compound, symmetry, functional, result
Cs2MnH4, "I4/mmm, no. 139", ML-r2SCAN meta-GGA, elastic constant C33 30 GPa
Sr2Pt4AgPd3, P-4m2, ML-r2SCAN meta-GGA, spectral reflectance R(λ) at 450 nm 52 %